Estimates, from a fitted model

Columns: ML-estimated static dielectric constant; ML-estimated thermal conductivity κ [W/(m K)]
Gd1 O6 Sr2 Ta1: 28, 2.50
BaNi1.5Mg1.5Ti4O12: 25, 2.30
Ca1 N4 Na2 O12: 5.4, 1.39
PbFeSiO4(OH): 18, 2.73
Ba1 Cu1 Ge4 O10: 9, 2.76
CsNdP2S7: 10, 0.76
NaTaZnO4 (P4322): 14, 2.10
Ni0.983Ba0.017CO3: 6.9, 6.6
Ca2Ti4TeO13: 32, 2.43
CaAs2CO8: 7.9, 3.06
Al4 Ba3 O11 Sn1: 10, 2.24
SrZnEr2O5: 17, 2.07
Pb0.43Cd0.57F2: 15, 1.31
Ir1 Nd1 O6 Ta1: 22, 3.16
Al0.87B0.13N: 10, 10.6
Ag1 Bi1 Mo1 O8 Te1: 26, 1.07
Ba1.94Sr0.06InNbMo0.02O6.06: 32, 3.50
Ba1 Ge2 O5: 11, 2.95
As1 Cd1 Li1: 17, 4.37
B1 Ba2 Nb1 O6: 25, 2.30
Ge2 Hf5 O13: 18, 4.30
Ba5 O15 P2 Ta2 (P-3m1, #164): 15, 1.61
Ba2Tb0.8In0.2SbCe0.018O6.036: 20, 2.59
B3 Er1 O10 Sr4: 10, 1.56
Be1 Nb1 O4 Rb1: 8, 2.02
Sr0.9Ca0.1ZrO3: 37, 3.70
Cs1 P1 Pb1 Se4: 17, 0.484
Mn1 Na2 O5 P1: 9, 2.51
Mo3 N1 O15 Rb9 W1: 6.9, 0.93
Ba2TbNbCe0.018O3.018S3.018: 32, 1.50
Nd2Fe0.5Sc0.5CoO6 (Pnma): 23, 2.68